Estimates from a network trained on simulations for materials that may not exist (not simulated directly)

Cs2STe2Tl4 (space group I4/mmm, No. 139) by ML-HSE -> ion-clamped dielectric constant 7.98
radium strontium fluoride Ra2Sr3F10 (space group P-4, No. 81) by ML-r2SCAN+U and HSE06 -> ion-clamped dielectric constant 2.24
TiPdO4 (space group P2/c) by ML-r²SCAN -> electronic contribution to the dielectric constant from r2SCAN 11.1
O4SiSr2 (space group I4/mmm, No. 139) by ML-r2SCAN0 -> ion-clamped dielectric constant 3.25